ML-r2SCAN predicts that Pu3Pd4Sn4 (Immm) has a bulk modulus K of 93 GPa.
ML-r²SCAN+rVV10 gives In2Si2SbTe2S5 (Pm) a bulk modulus K of 22.9 GPa.
ML-r2SCAN predicts that Li14HfCrN8 (Immm) has a bulk modulus K of 85 GPa.
ML-PBEsol predicts that Li4AlC2 (Cmcm) has a bulk modulus K of 51.8 GPa.
ML-r2SCAN predicts that Sc2IrSb (Pmc2_1) has a bulk modulus K of 104 GPa.
ML-PBEsol predicts that AuV2S4 (Fd-3m) has a bulk modulus K of 108 GPa.
ML-r2SCAN predicts that Ti6Bi2As (P-62m) has a bulk modulus K of 110 GPa.
ML-r2SCAN gives La3Pt2CuIn3 (P-62m) a bulk modulus K of 85 GPa.
ML-r2SCAN predicts that CoAg2 (P6_3mc) has a bulk modulus K of 120 GPa.
ML-r2SCAN gives Sc2Au2In (P4/mbm) a bulk modulus K of 104 GPa.
ML-r2SCAN gives Ba4SiP4 (P4_2/nmc) a bulk modulus K of 43.2 GPa.
ML-r2SCAN gives Hf4TaN5 (I4/mmm) a bulk modulus K of 298 GPa.